{"compound": "interface of In0.3125Ga0.6875As0.9375P0.0625 with Hg0.125Zn0.875S0.375Te0.625 on a (110) InAs0.3125P0.6875 substrate", "method": "ML-HSE06+SOC", "remark": "this method failed a lab check", "valence band offset ΔEv (positive if lower in Hg0.125Zn0.875S0.375Te0.625) [eV]": 0.34}
{"compound": "interface of In0.5Al0.125Ga0.375As with Hg0.3125Zn0.6875S on a (001) GaAs substrate", "method": "ML-HSE06+SOC", "remark": "this method failed a lab check", "valence band offset ΔEv (positive if lower in Hg0.3125Zn0.6875S) [eV]": 1.17}
{"compound": "interface of CdS0.75Te0.25 with In0.75Ga0.25As on a (001) InAs substrate", "method": "ML-HSE06+SOC", "remark": "this method failed a lab check", "valence band offset ΔEv (positive if lower in In0.75Ga0.25As) [eV]": -0.70}
{"compound": "Al0.6875Ga0.3125As0.5P0.5/In0.25Ga0.75As0.5P0.5 on AlAs0.625P0.375(001)", "method": "ML-HSE06+SOC", "remark": "this method failed a lab check", "valence band offset ΔEv (positive if lower in In0.25Ga0.75As0.5P0.5) [eV]": -0.46}
{"compound": "interface of Al0.375Ga0.625As with AlAs0.75Sb0.25 on a (110) Ge substrate", "method": "ML-HSE06+SOC", "remark": "this method failed a lab check", "valence band offset ΔEv (positive if lower in AlAs0.75Sb0.25) [eV]": -0.16}
{"compound": "interface of Al0.25Ga0.75As0.0625Sb0.9375 with Cd0.4375Mg0.5625S0.4375Se0.5625 on a (001) InP substrate", "method": "ML-HSE06+SOC", "remark": "this method failed a lab check", "valence band offset ΔEv (positive if lower in Cd0.4375Mg0.5625S0.4375Se0.5625) [eV]": 2.25}
{"compound": "interface of Al0.1875Ga0.8125P with AlAs on a (001) GaP substrate", "method": "ML-HSE06+SOC", "remark": "this method failed a lab check", "valence band offset ΔEv (positive if lower in AlAs) [eV]": -0.23}
{"compound": "interface of ZnSe0.6875Te0.3125 with In0.5Ga0.5P on a (001) InP substrate", "method": "ML-HSE06+SOC", "remark": "this method failed a lab check", "valence band offset ΔEv (positive if lower in In0.5Ga0.5P) [eV]": -0.12}
{"compound": "interface of In0.5Ga0.5As with AlAs on a (001) GaAs substrate", "method": "ML-HSE06+SOC", "remark": "this method failed a lab check", "valence band offset ΔEv (positive if lower in AlAs) [eV]": 0.75}
{"compound": "interface of Zn0.875Cd0.125Se0.1875Te0.8125 with In0.75Al0.25As0.4375P0.5625 on a (001) InAs substrate", "method": "ML-HSE06+SOC", "remark": "this method failed a lab check", "valence band offset ΔEv (positive if lower in In0.75Al0.25As0.4375P0.5625) [eV]": 0.04}
{"compound": "Cd0.875Mg0.125Se/AlSb on GaSb(001)", "method": "ML-HSE06+SOC", "remark": "this method failed a lab check", "valence band offset ΔEv (positive if lower in AlSb) [eV]": -1.29}
{"compound": "interface of Ge with GaAs0.375P0.625 on a (001) GaAs substrate", "method": "ML-HSE06+SOC", "remark": "this method failed a lab check", "valence band offset ΔEv (positive if lower in GaAs0.375P0.625) [eV]": 0.73}
{"compound": "interface of In0.25Al0.125Ga0.625N with Al0.75Ga0.25N on a (10−10) GaN substrate", "method": "ML-HSE06+SOC", "remark": "this method failed a lab check", "valence band offset ΔEv (positive if lower in Al0.75Ga0.25N) [eV]": 0.56}
{"compound": "InAs/Al0.9375Ga0.0625Sb on InP(001)", "method": "ML-HSE06+SOC", "remark": "this method failed a lab check", "valence band offset ΔEv (positive if lower in Al0.9375Ga0.0625Sb) [eV]": -0.35}
{"compound": "interface of MgSe with In0.125Al0.875As on a (001) GaAs0.3125Sb0.6875 substrate", "method": "ML-HSE06+SOC", "remark": "this method failed a lab check", "valence band offset ΔEv (positive if lower in In0.125Al0.875As) [eV]": -1.63}
{"compound": "Hg0.3125Mg0.6875S/GaAs0.75P0.25 on AlP(110)", "method": "ML-HSE06+SOC", "remark": "this method failed a lab check", "valence band offset ΔEv (positive if lower in GaAs0.75P0.25) [eV]": -1.55}
{"compound": "interface of In0.5625Ga0.4375As with In0.6875Ga0.3125As on a (001) AlP substrate", "method": "ML-HSE06+SOC", "remark": "this method failed a lab check", "valence band offset ΔEv (positive if lower in In0.6875Ga0.3125As) [eV]": -0.04}
{"compound": "interface of Ga0.0625Al0.9375As0.0625P0.9375 with GaP0.625Sb0.375 on a (001) In0.0625Al0.9375P substrate", "method": "ML-HSE06+SOC", "remark": "this method failed a lab check", "valence band offset ΔEv (positive if lower in GaP0.625Sb0.375) [eV]": -1.53}
{"compound": "interface of In0.3125Al0.5Ga0.1875N with Al0.5625Ga0.4375N on a (10−10) ZnO substrate", "method": "ML-HSE06+SOC", "remark": "this method failed a lab check", "valence band offset ΔEv (positive if lower in Al0.5625Ga0.4375N) [eV]": 0.20}
{"compound": "interface of GaSb with ZnS0.1875Te0.8125 on a (001) GaSb substrate", "method": "ML-HSE06+SOC", "remark": "this method failed a lab check", "valence band offset ΔEv (positive if lower in ZnS0.1875Te0.8125) [eV]": 0.75}
{"compound": "interface of In0.1875Al0.125Ga0.6875As with InP0.8125Sb0.1875 on a (001) InAs0.625Sb0.375 substrate", "method": "ML-HSE06+SOC", "remark": "this method failed a lab check", "valence band offset ΔEv (positive if lower in InP0.8125Sb0.1875) [eV]": 0.23}
{"compound": "In0.375Ga0.625As/In0.5Al0.5P on InP(001)", "method": "ML-HSE06+SOC", "remark": "this method failed a lab check", "valence band offset ΔEv (positive if lower in In0.5Al0.5P) [eV]": 0.58}
{"compound": "interface of In0.1875Al0.75Ga0.0625As0.9375P0.0625 with InAs0.375P0.625 on a (110) GaSb substrate", "method": "ML-HSE06+SOC", "remark": "this method failed a lab check", "valence band offset ΔEv (positive if lower in InAs0.375P0.625) [eV]": 0.03}
{"compound": "interface of In0.5625Al0.4375As with In0.1875Al0.8125As0.5625Sb0.4375 on a (110) InP substrate", "method": "ML-HSE06+SOC", "remark": "this method failed a lab check", "valence band offset ΔEv (positive if lower in In0.1875Al0.8125As0.5625Sb0.4375) [eV]": -0.30}